Surrogate-model predictions for real and hypothetical materials (not calculations)

Within ML-r2SCAN meta-GGA, the (001) surface of Pa2Po (C2/m) is found to have a r²SCAN adsorption energy of H of -0.66 eV.

The (103) facet of SrAu2Br2 (No. 139) was studied in ML-RPBE, where its H adsorption energy (RPBE) equals 0.51 eV.

The (1-11) facet of SeP (No. 1) was studied in ML-RPBE, where its N adsorption energy (RPBE) equals 1.32 eV.

Within ML-RPBE, the (001) facet of Ti2WCu (No. 123) is found to have a S adsorption energy (RPBE) of -3.32 eV.

Within ML-RPBE, the (100) facet of Sc6InTe5 (No. 12) is found to have a H adsorption energy (RPBE) of -0.04 eV.

The (121) facet of ScWAs3 (No. 57) was studied in an ML model of the study of adsorption in HSE06 (starting from r²SCAN's structures), where its energy of hydrogen adsorption with the Heyd–Scuseria–Ernzerhof (HSE06) functional equals -0.53 eV.

Within ML-RPBE, the (100) surface of CaN (Fm-3m) is found to have a N adsorption energy (RPBE) of 0.78 eV.

Within ML-RPBE, the (100) surface of In4BiTe3 (I4/mmm) is found to have an O adsorption energy (RPBE) of 1.27 eV.